Estimates for ideal, clean interfaces

{"compound": "Ac (100)/VRh3 (100)", "method": "ML-r2SCAN+rVV10", "ideal work of separation (W_sep) [J/m^2]": 3.28}